Estimates, from a fitted model

compound | ML-estimated band gap [eV]
ZnEu2Se4 (I-42m, tetragonal), 1.44
Tl8SnS6, 1.34
Mg(BrO3)2, 5.49
Gd(ErS2)3, 2.09
Na4Sr(SnSe3)2, 1.97
TaCu3Se3.97S0.03, 2.38
MgSi0.3Ge0.7O3, 6.07
CsYS2, 3.89
Ca6FeC2N7, 1.86
TbAlSSe, 1.46
CaBe2Sb2 (P-3m1, trigonal), 0.69
Fe2.58Gd0.2125Tb0.0375Se4, 0.37
NGe3, 0.90
YCu3Te2.92Se0.08, 0.36
Sn0.88Ni0.12O2, 3.45
Na0.27K0.73Ag2PS4, 2.91
HZn2Ni3C3N7, 2.57
Cs2SnGe3Te8, 0.84
CsPb2Br0.6Cl4.4, 4.25
B0.26Ga0.74As, 1.56
ZnW0.32Mo0.68O4, 3.47
SrHgPbSe4 (Ama2, orthorhombic), 1.66
Ba1.4112Sr0.3528H2.529I, 3.06
Mg2MnBi2 (P-3m1, trigonal), 0.09